## Hf₃Ni₃Sb₄ in I4̄3d, V_Sb
ML-HSE06 results
remark: further charges may be stable
transition level above valence band (+1/0): 0.59 eV

## C₈H₁₂Br₂N₅ORe in P1̄, T/K = 300
ML-r2SCAN results
isotopically pure lattice thermal conductivity: 0.99 W/(m K)